Neural-network predictions for possibly hypothetical materials:

## ZrRhIrMg (space group F-43m)
ML-DFT-r2SCAN results
visible light transmission (VLT) through a 10 nm film: 37.1 %

## GaMg₂Si₂ (space group P4/mbm)
ML-DFT-r2SCAN results
visible light transmission (VLT) through a 10 nm film: 14.1 %

## BaZn2Al2 (space group I4/mmm)
ML-DFT-r2SCAN results
visible light transmission (VLT) through a 10 nm film: 23.6 %

## Au₁₂Rh₇In₃Mg₁₂Y₃ (space group P4₂/nmc)
ML-DFT-r2SCAN results
visible light transmission (VLT) through a 10 nm film: 31.0 %

## AlZnPt₂Sr₂ (space group Ibam)
ML-DFT-r2SCAN results
visible light transmission (VLT) through a 10 nm film: 32.9 %

## InZnHfPd (space group P4mm)
ML-DFT-r2SCAN results
visible light transmission (VLT) through a 10 nm film: 23.7 %

## MgLaCa₂C (space group P4/mmm)
ML-r2SCAN+rVV10 results
visible light transmission (VLT) through a 10 nm film: 38.7 %

## CuSnTe2 (space group I-42d)
ML-r2SCAN+rVV10 results
visible light transmission (VLT) through a 10 nm film: 43.7 %

## GaPd₃Ba (space group Imma)
ML-DFT-r2SCAN results
visible light transmission (VLT) through a 10 nm film: 24.9 %

## La2MgO4In3 (space group P-4m2)
ML-r2SCAN+rVV10 results
visible light transmission (VLT) through a 10 nm film: 51.5 %

## In₇Pt₂Ca (space group I4/mmm)
ML-DFT-r2SCAN results
visible light transmission (VLT) through a 10 nm film: 21.9 %

## Ga4Ag4HgPb3 (space group P63mc)
ML-DFT-r2SCAN results
visible light transmission (VLT) through a 10 nm film: 16.1 %